Properties predicted by machine learning for possibly hypothetical materials (not first-principles results).

Sb21Se20Te59 glass by ML-r2SCAN with HSE06's shift (remark: a learned potential made the glass; this method failed a lab check) → predicted band gap energy by the Tauc method 0.62 eV
67.8TiO2–23SiO2–9.3Nb2O5 glass (mol%) by ML-r2SCAN with HSE06's shift (remark: a learned potential made the glass; this method failed a lab check) → predicted band gap energy by the Tauc method 4.19 eV
52SiO2–31BaO–17MgO glass (mol%) by ML-r2SCAN with HSE06's shift (remark: a learned potential made the glass; this method failed a lab check) → predicted band gap energy by the Tauc method 6.03 eV
78.1HfO2–18.3Lu2O3–3.6SiO2 glass (mol%) by ML-r2SCAN with HSE06's shift (remark: a learned potential made the glass; this method failed a lab check) → predicted band gap energy by the Tauc method 5.52 eV
55Ga2O3–28.4Ta2O5–16.5SiO2 glass (mol%) by ML-r2SCAN with HSE06's shift (remark: a learned potential made the glass; this method failed a lab check) → predicted band gap energy by the Tauc method 4.81 eV
75.4La2O3–24.6TiO2 glass (mol%) by ML-r2SCAN with HSE06's shift (remark: a learned potential made the glass; this method failed a lab check) → predicted band gap energy by the Tauc method 4.68 eV
69.5HfO2–23.5ZrO2–7Y2O3 glass (mol%) by ML-r2SCAN with HSE06's shift (remark: a learned potential made the glass; this method failed a lab check) → predicted band gap energy by the Tauc method 5.33 eV
76.5SiO2–15.4B2O3–8P2O5 glass (mol%) by ML-r2SCAN with HSE06's shift (remark: a learned potential made the glass; this method failed a lab check) → predicted band gap energy by the Tauc method 8.01 eV
amorphous Si82Mo18 oxide by ML-r2SCAN with HSE06's shift (remark: a learned potential made the glass; this method failed a lab check) → predicted band gap energy by the Tauc method 4.67 eV
amorphous Si51La29Ca20 oxide by ML-r2SCAN with HSE06's shift (remark: a learned potential made the glass; this method failed a lab check) → predicted band gap energy by the Tauc method 6.37 eV
Si0.91Al0.09O1.422N0.355 glass by ML-r2SCAN with HSE06's shift (remark: a learned potential made the glass; this method failed a lab check) → predicted band gap energy by the Tauc method 5.93 eV
26.9Bi2O3–26.9Ta2O5–46.2HfO2 glass (mol%) by ML-r2SCAN with HSE06's shift (remark: a learned potential made the glass; this method failed a lab check) → predicted band gap energy by the Tauc method 4.08 eV
Si0.56B0.44O0.712N0.712 glass by ML-r2SCAN with HSE06's shift (remark: a learned potential made the glass; this method failed a lab check) → predicted band gap energy by the Tauc method 4.99 eV
47.6Ta2O5–38.7PbO–13.7Al2O3 glass (mol%) by ML-r2SCAN with HSE06's shift (remark: a learned potential made the glass; this method failed a lab check) → predicted band gap energy by the Tauc method 4.39 eV
amorphous Hf58Nb42 oxide by ML-r2SCAN with HSE06's shift (remark: a learned potential made the glass; this method failed a lab check) → predicted band gap energy by the Tauc method 4.32 eV
B0.55Si0.45O1.13N0.397 glass by ML-r2SCAN with HSE06's shift (remark: a learned potential made the glass; this method failed a lab check) → predicted band gap energy by the Tauc method 5.48 eV
Sb6Te85S9 glass by ML-r2SCAN with HSE06's shift (remark: a learned potential made the glass; this method failed a lab check) → predicted band gap energy by the Tauc method 0.48 eV
amorphous Ta60Al34Ti6 oxide by ML-r2SCAN with HSE06's shift (remark: a learned potential made the glass; this method failed a lab check) → predicted band gap energy by the Tauc method 4.64 eV
52.7Al2O3–24.4SiO2–22.9ZrO2 glass (mol%) by ML-r2SCAN with HSE06's shift (remark: a learned potential made the glass; this method failed a lab check) → predicted band gap energy by the Tauc method 5.67 eV
amorphous Te62Se38 by ML-r2SCAN with HSE06's shift (remark: a learned potential made the glass; this method failed a lab check) → predicted band gap energy by the Tauc method 0.62 eV
71.2La2O3–9In2O3–10.8WO3–9TiO2 glass (mol%) by ML-r2SCAN with HSE06's shift (remark: a learned potential made the glass; this method failed a lab check) → predicted band gap energy by the Tauc method 4.40 eV
Si0.76B0.12Mg0.12O0.626N0.796 glass by ML-r2SCAN with HSE06's shift (remark: a learned potential made the glass; this method failed a lab check) → predicted band gap energy by the Tauc method 5.00 eV
94Al2O3–6Ta2O5 glass (mol%) by ML-r2SCAN with HSE06's shift (remark: a learned potential made the glass; this method failed a lab check) → predicted band gap energy by the Tauc method 5.46 eV
amorphous Ta70Cu21Ti9 oxide by ML-r2SCAN with HSE06's shift (remark: a learned potential made the glass; this method failed a lab check) → predicted band gap energy by the Tauc method 4.30 eV